Estimates for ideal, clean interfaces

In (001)/TaAs2 (20-1) interface | ML-predicted r²SCAN+rVV10 | work of interfacial separation: 1.53 J/m²
Sr-ended SrSnO3 (010)–Ir (111) interface | ML-predicted r²SCAN+rVV10 (remark: this method failed a lab check: a work of adhesion's change between two substrates) | work of separation (WoS): 0.98 J/m²
Pm-3n Nb3Au(110) on R-3m CdCN2(01-12) | ML-predicted r²SCAN+rVV10 (remark: this method failed a lab check: work of separation) | work of interfacial separation: 2.47 J/m²
ThRh3 (100)/ScRh3 (100) interface | ML-predicted r²SCAN+rVV10 | work of interfacial separation: 5.52 J/m²
FePt (101)/K2MgH4 (001) interface | ML-predicted r²SCAN+rVV10 (remark: this method failed a lab check: work of separation) | work of interfacial separation: 0.45 J/m²
Pm-3m ScPt(111) on I4/m Ga2Te5(101) | ML-predicted r²SCAN+rVV10 (remark: this method failed a lab check: work of separation) | work of interfacial separation: 2.06 J/m²
Ni3Ge (100)/NbTe2 (10-1) interface | ML-predicted r²SCAN+rVV10 | work of interfacial separation: 2.2 J/m²
Fm-3m ThSe(100) on P3121 BaZnO2(01-12) | ML-predicted r²SCAN+rVV10 (remark: this method failed a lab check: work of separation) | work of interfacial separation: 1.66 J/m²
Al(111) on Ta-ended TaN(10−11) (tungsten carbide structure) | ML-predicted r²SCAN+rVV10 (remark: this method has passed no lab check, and failed one on pairs that react) | work of separation (WoS): 3.41 J/m²
Nb3Te (100)/La2Si2O7 (011) interface | ML-predicted r²SCAN+rVV10 (remark: this method failed a lab check: work of separation) | work of interfacial separation: 1.45 J/m²
corundum-structured Al2O3 (01−12)–Be (0001) interface | ML-predicted r²SCAN+rVV10 (remark: this method failed a lab check: a work of adhesion's change between two substrates) | work of separation (WoS): 1.19 J/m²
LaS (100)/BaAg5 (0001) interface | ML-predicted r²SCAN+rVV10 | work of interfacial separation: 1.14 J/m²
P-3m1 Ti2O(0001) on P-421c Pd4S(001) | ML-predicted r²SCAN+rVV10 | work of interfacial separation: 5.43 J/m²
NdPdBi (100)/Li2Te (110) interface | ML-predicted r²SCAN+rVV10 | work of interfacial separation: 0.66 J/m²
Ti3Al (0001)/HfS2 (0001) interface | ML-predicted r²SCAN+rVV10 (remark: this method failed a lab check: work of separation) | work of interfacial separation: 1.78 J/m²
SrNb4O6 (001)/KH (100) interface | ML-predicted r²SCAN+rVV10 (remark: this method failed a lab check: work of separation) | work of interfacial separation: 1.65 J/m²
VTc (110)/InGaAs2 (100) [zincblende (110)] interface | ML-predicted r²SCAN+rVV10 (remark: this method failed a lab check: work of separation) | work of interfacial separation: 2.86 J/m²
SrTiN2 (001)/SiGe (110) interface | ML-predicted r²SCAN+rVV10 | work of interfacial separation: 0.76 J/m²
Ta6S (001)/BaAg5 (11-21) interface | ML-predicted r²SCAN+rVV10 | work of interfacial separation: 2.62 J/m²
Nb2Se (100)/Ba2PbO4 (110) interface | ML-predicted r²SCAN+rVV10 (remark: this method failed a lab check: work of separation) | work of interfacial separation: 2.11 J/m²
TiSi-ended Ti5Si3 (10−11)–Zn (0001) interface | ML-predicted r²SCAN+rVV10 (remark: this method has passed no lab check, and failed one on pairs that react) | work of separation (WoS): 2.43 J/m²
P42/mnm TaO2(110) on Fm-3m Pb(100) | ML-predicted r²SCAN+rVV10 | work of interfacial separation: 0.75 J/m²
PtAl (100)/monoclinic HfZrO4 (001) [ferroelectric hafnia (100)] interface | ML-predicted r²SCAN+rVV10 (remark: this method failed a lab check: work of separation) | work of interfacial separation: 1.84 J/m²
MoB (001)/MgCl2 (0001) interface | ML-predicted r²SCAN+rVV10 (remark: this method failed a lab check: work of separation) | work of interfacial separation: 0.31 J/m²